amorphous Hf57Zr26Co10Y7 oxynitride with 5% N / ML-r2SCAN with HSE06's shift (remark: a learned potential made the glass; this method failed a lab check) / estimated Tauc gap energy E_T 4.26 eV
amorphous Si₀.₄₇Sr₀.₄₁P₀.₁₂O₁.₆₅ / ML-r2SCAN with HSE06's shift (remark: a learned potential made the glass; this method failed a lab check) / estimated Tauc gap energy E_T 6.38 eV
amorphous Ge₂₀S₃₅Se₁₇Si₂₈ / ML-r2SCAN with HSE06's shift (remark: a learned potential made the glass; this method failed a lab check) / estimated Tauc gap energy E_T 1.62 eV
amorphous Ga₄₁S₂₁Sb₃₈ / ML-r2SCAN with HSE06's shift (remark: a learned potential made the glass; this method failed a lab check) / estimated Tauc gap energy E_T 0.52 eV
amorphous Y75Te25 oxide / ML-r2SCAN with HSE06's shift (remark: a learned potential made the glass; this method failed a lab check) / estimated Tauc gap energy E_T 4.00 eV
amorphous S₅₁Si₃₇Te₁₂ / ML-r2SCAN with HSE06's shift (remark: a learned potential made the glass; this method failed a lab check) / estimated Tauc gap energy E_T 2.40 eV
amorphous Ga₀.₇₄La₀.₁₉Bi₀.₀₇O₁.₅ / ML-r2SCAN with HSE06's shift (remark: a learned potential made the glass; this method failed a lab check) / estimated Tauc gap energy E_T 4.01 eV
amorphous Ta62Ti38 oxide / ML-r2SCAN with HSE06's shift (remark: a learned potential made the glass; this method failed a lab check) / estimated Tauc gap energy E_T 4.30 eV